# Surrogate-model predictions (not simulated directly)

triclinic Ca2CoInO6 (space group P-1) | ML-r²SCAN+U | predicted volumetric deformation potential of the energy gap 0.30 eV
Ba2Au6GeSb (space group C2/m) | ML-r²SCAN | maximum plasma energy ħω_p 4.26 eV